Estimates, from a fitted model

ML-estimated band gap [eV]:
LiTb0.94Nd0.06Te2 [R-3m] | 1.66
In2Na5Se6 | 2.35
SrAgBi0.1Sb0.9S3 | 1.79
Al0.13Ga0.87As0.3P0.7 | 2.15
Cs0.75K0.25HgBr3 | 3.01
NiC1.94B0.06S2N2 | 2.44
Sr2NbPO6 [P21/c] | 3.47
Cu1.92O0.9N0.108Ca0.072 | 2.31
Na2Fe2Bi2Se3Cl8 [P-62c] | 1.51
Nb2Sb1.98As0.02MgO9 | 3.25
H2Se0.02S0.98O4 | 7.03
Cu0.5Si0.1Ge0.9Pb1.75S4 | 1.60
BaNa2PbSe4 [I-42m] | 1.66
Cu3As0.58Sb0.42S4 | 1.07
Ba4Zr3Se10 | 0.86
Ga1.44Fe0.56O3 | 2.72
Al0.94Ga0.06Se | 2.38
Ba3Ag2(SnO4)2 | 2.79
CeV0.8I0.2O4 | 2.10
Al0.96In1.04HgSe4 | 1.96
LiIn(VO3)4 | 2.59
Nd(InO2)3 | 3.17
Cd3Se2O | 1.52
AuI7Ge2 [P-1] | 1.70
La0.72Sr2.28Mn2O7 | 1.69
Al2Ba4S5Te2 | 2.77
Cr2P1.6V0.4O7 | 2.24
Sn0.21Ge0.79S | 1.44
Ag0.25Cd0.5In2.25Se0.2Te3.8 | 0.79
Ba2Si0.99Ge0.01 | 0.69
Fe2Ca3O5F2 | 2.39
H6BrPO4 | 6.11